Calculated results with some random noise added

crystal, space group, case, method, result
GeO2, P42/mnm, "Al_i^+3, rutile", approximate r2SCAN, migration barrier (along [0 0 1]) 0.74 eV
w-AlN, -, nearest-neighbor pair of substitutional Ca on the Al sublattice and Ca in place of one Al atom, approximate HSE06, energy of the 0/-1 transition below the conduction band bottom 4.33 eV